Output of a DFT surrogate (not calculations)

* amorphous Sb0.74Si0.13Te0.13: ML-r2SCAN (remark: a learned potential made the glass) low-frequency dielectric constant 34
* amorphous Ge40Sn21Zn20Si19 oxide: ML-r2SCAN (remark: a learned potential made the glass) low-frequency dielectric constant 9
* amorphous Bi0.59Si0.27Sr0.14O1.57: ML-r2SCAN (remark: a learned potential made the glass) low-frequency dielectric constant 18
* amorphous silicon aluminum boron oxynitride (Al/(Si+Al+B) = 0.21, B/(Si+Al+B) = 0.17, N/(N+O) = 0.32): ML-r2SCAN (remark: a learned potential made the glass) low-frequency dielectric constant 5.8
* amorphous Si0.87Ge0.09Al0.04O1.98: ML-r2SCAN (remark: a learned potential made the glass) low-frequency dielectric constant 4.0
* amorphous Si0.87Ba0.13O1.87: ML-r2SCAN (remark: a learned potential made the glass) low-frequency dielectric constant 5.5
* amorphous Zr0.45Y0.39Al0.16O1.72: ML-r2SCAN (remark: a learned potential made the glass) low-frequency dielectric constant 20
* amorphous Nb0.65Ta0.22Ti0.13O2.43: ML-r2SCAN (remark: a learned potential made the glass) low-frequency dielectric constant 24
* amorphous Te82Si12Ga6 oxide: ML-r2SCAN (remark: a learned potential made the glass) low-frequency dielectric constant 19
* amorphous Si0.38Nb0.27Ta0.24Ti0.11O2.25: ML-r2SCAN (remark: a learned potential made the glass) low-frequency dielectric constant 12
* amorphous Se0.49As0.26Ge0.2Sb0.05: ML-r2SCAN (remark: a learned potential made the glass) low-frequency dielectric constant 12
* amorphous La47Zr38Ge15 oxide: ML-r2SCAN (remark: a learned potential made the glass) low-frequency dielectric constant 22
* amorphous Se0.35Ge0.33Si0.32: ML-r2SCAN (remark: a learned potential made the glass) low-frequency dielectric constant 14
* amorphous Ta0.81Y0.19O2.31: ML-r2SCAN (remark: a learned potential made the glass) low-frequency dielectric constant 19
* amorphous Se0.6Sb0.16Ga0.13Sc0.11: ML-r2SCAN (remark: a learned potential made the glass) low-frequency dielectric constant 20
* amorphous silicon magnesium lanthanum oxynitride (Mg/(Si+Mg+La) = 0.38, La/(Si+Mg+La) = 0.08, N/(N+O) = 0.2): ML-r2SCAN (remark: a learned potential made the glass) low-frequency dielectric constant 9